Estimated by a model fitted to DFT

[ML-predicted r2SCAN+rVV10] RuS2 (100) (Pa-3) on an AlAs (110) (F-43m) substrate: ideal work of separation = 1.17 J/m²